Machine-learning estimates for materials that may not exist (not calculations)

Formula, Theory, n-type Schottky barrier height [eV]
Cd (0001) bonded to ZrO2-terminated cubic perovskite-structured BaZrO₃ (001), ML-r²SCAN+rVV10 with HSE06 band edges, 1.56
Ga(010) on Sc2O3(110) (bixbyite structure), ML-r²SCAN+rVV10 with HSE06 band edges, 2.06
Sb (0001) bonded to spinel-structured MgAl₂O₄ (001), ML-r²SCAN+rVV10 with HSE06 band edges, 3.76
Cu(111) on GaPO4(01−12) (berlinite structure), ML-r²SCAN+rVV10 with HSE06 band edges, 2.51
Pt(111) on MgTiO3(10−14) (ilmenite structure), ML-r²SCAN+rVV10 with HSE06 band edges, 1.90
Ir (001) bonded to Sr-terminated orthorhombic perovskite-structured SrHfO₃ (010), ML-r²SCAN+rVV10 with HSE06 band edges, 2.62
CuZn (110) bonded to wolframite-structured InTaO₄ (010), ML-r²SCAN+rVV10 with HSE06 band edges, 1.84
Hf (0001) bonded to wolframite-structured MgWO₄ (−111), ML-r²SCAN+rVV10 with HSE06 band edges, 0.64
Fe (110) bonded to wurtzite-structured BeO (11−20), ML-r²SCAN+rVV10 with HSE06 band edges, 4.96
In (101) bonded to rutile-structured SnO₂ (101), ML-r²SCAN+rVV10 with HSE06 band edges, -0.29
Au(111) on Sr2TiO4(001) (K2NiF4 structure), ML-r²SCAN+rVV10 with HSE06 band edges, 2.09
W (110) bonded to SiC (11−20) (4H type), ML-r²SCAN+rVV10 with HSE06 band edges, 1.39
Ni (001) bonded to Zr-terminated orthorhombic perovskite-structured CaZrO₃ (010), ML-r²SCAN+rVV10 with HSE06 band edges, 2.39
Cu (001) bonded to wurtzite-structured BeO (11−20), ML-r²SCAN+rVV10 with HSE06 band edges, 4.98
Pb(111) on AlF3(10−10) (rhombohedral trifluoride structure), ML-r²SCAN+rVV10 with HSE06 band edges, 1.60
Au(111) on WO3(010) (monoclinic tungsten trioxide structure), ML-r²SCAN+rVV10 with HSE06 band edges, 0.19